Learned estimates of DFT results for real and hypothetical materials (not calculations).

ML-r2SCAN predicts that a (1 1 0) slab of Al2AsP [Pmc21] has a VBM depth below vacuum of 5.8 eV.
ML-r2SCAN gives CaMg6Zn2 [P-31m] a modulus of elasticity in shear of 19 GPa.
ML-HSE06 gives Sr2AlSi2O7F [P4bm] a predicted band gap Eg of 6.4 eV.
ML-r2SCAN gives Be3CrCu3O9 [P21/c] a modulus of elasticity in shear of 77 GPa.
ML-r2SCAN+rVV10 predicts that CdMgTe2 [Pmn21] (remark: without LO-TO splitting) has a top zone-centre optical mode of 264 cm⁻¹.
ML-r2SCAN, quasi-harmonic to first order predicts that PuNpIrS5 [R-3m] has an average linear CTE at room temperature (r2SCAN) of 8 ppm/°C.
ML-r2SCAN predicts that RbTi2VAg2Se8S [P-1] has an effective mass of a hole (m*h) of 1.4 m₀.
ML-r2SCAN predicts that Y5La5Ge6 [Amm2] has a predicted band gap Eg of 0.0 eV.